Values estimated by a neural network for real and hypothetical materials

Calculations on In0.9375Ga0.0625As/In0.3125Al0.125Ga0.5625As on GaAs(001) with ML-HSE06 + spin-orbit coupling (remark: this method failed a lab check) yield an electron barrier from the first layer into the second of 0.47 eV. With ML-r2SCAN+U, we obtain for tetragonal V₂CaO₄ in #88 a formation energy of -2.76 eV per atom. Calculations on monoclinic MoSc₂O₆ in #7 with ML-r²SCAN yield a hole mass of 4.7 m_e. Calculations on a Bi(011̄2) contact to monolayer Sb₂Te₃ with ML-r2SCAN+rVV10 yield a unrelaxed work of separation of 0.36 J/m².